Machine-learning estimates for possibly hypothetical materials:

(100)-oriented Li₆C₃Cl₂ surface [C2/m]; ML-r2SCAN meta-GGA; surface energy: 0.30 J/m2
(11-20)-oriented La₄Ni₉Rh₃C₄ surface [P3m1]; ML-r2SCAN meta-GGA; surface energy: 1.59 J/m2
(114)-oriented Hg₃Ca₃P₄ surface [Pmm2]; ML-DFT (PBEsol); surface energy: 0.64 J/m2
(010)-oriented Cs₃FeO₃ surface [P2₁/c]; ML-r2SCAN meta-GGA; surface energy: 0.27 J/m2
(210)-oriented LiZrSn₄ surface [F-43m]; ML-r2SCAN meta-GGA; surface energy: 0.51 J/m2
(121)-oriented Ta₃Ti₂MnNb₄Pd₃ surface [I4₁/a]; ML-r2SCAN meta-GGA; surface energy: 2.31 J/m2
(11-22)-oriented ZnF₂ surface [P3₁21]; ML-r2SCAN+U; surface energy: 0.60 J/m2
(10-11)-oriented Tl₃₅S surface [P-6m2]; ML-r2SCAN meta-GGA; surface energy: 0.29 J/m2
(100)-oriented InGe₂ surface [P-1]; ML-r2SCAN+rVV10; surface energy: 0.68 J/m2
EuHBr [P4/nmm], (001) surface; ML-r2SCAN meta-GGA; surface energy: 0.21 J/m2
KTaF6 [P42/mcm], (112) surface; ML-r2SCAN meta-GGA; surface energy: 0.14 J/m2
(11-20)-oriented Ba₂Mg₁₆Al surface [R3m]; ML-r2SCAN meta-GGA; surface energy: 0.74 J/m2
(230)-oriented LiZn₂InS₄ surface [Pc]; ML-r2SCAN meta-GGA; surface energy: 0.53 J/m2
PtSi64 [R-3m], (0001) surface; ML-r2SCAN meta-GGA; surface energy: 1.53 J/m2
(001)-oriented Sc₅TiN₆ surface [C2/m]; ML-r2SCAN meta-GGA; surface energy: 2.68 J/m2
(001)-oriented Y₇RhV₈O₃₂ surface [I-4]; ML-r2SCAN meta-GGA; surface energy: 0.84 J/m2
(11-3)-oriented Mg₂Au₅ surface [C2/c]; ML-r2SCAN meta-GGA; surface energy: 0.92 J/m2
(001)-oriented SrW₂O₆ surface [P4/mmm]; ML-r2SCAN meta-GGA; surface energy: 1.21 J/m2
(001)-oriented AgScV₂Te₄ surface [Pmna]; ML-r2SCAN meta-GGA; surface energy: 0.42 J/m2
(10-1)-oriented CaAl₂O₄ surface [C2/m]; ML-r2SCAN meta-GGA; surface energy: 0.90 J/m2
Ba3Pd2Pt9 [Immm], (001) surface; ML-r2SCAN meta-GGA; surface energy: 1.12 J/m2
(11-1)-oriented AgLa₃Y₃Al₃Se₁₄ surface [P1]; ML-r2SCAN+rVV10; surface energy: 0.69 J/m2
CaPt2Be2 [I4/mmm], (001) surface; ML-r2SCAN meta-GGA; surface energy: 1.26 J/m2
HfRhIrAl [I-4m2], (001) surface; ML-r2SCAN meta-GGA; surface energy: 2.51 J/m2